Estimates for ideal, clean interfaces

WO2(111) covered by Al3Sc(111) was studied in estimated r2SCAN+rVV10 (remark: this method has passed no lab check, and failed one on pairs that react), where its separation work equals 1.88 J m⁻².

C2/m As2Te3(201) on I-42d CuGaTe2(110) was studied in estimated r2SCAN+rVV10, where its ideal work of separation (W_sep) equals 0.26 J m⁻².

YbHg(110) (Pm-3m) deposited on SrPd5(0001) (P6/mmm) was studied in estimated r2SCAN+rVV10, where its ideal work of separation (W_sep) equals 3.34 J m⁻².

Within estimated r2SCAN+rVV10, Ti2N(110) (P42/mnm) deposited on Ag3Sn(100) (Pmmn) is found to have an ideal work of separation (W_sep) of 3.06 J m⁻².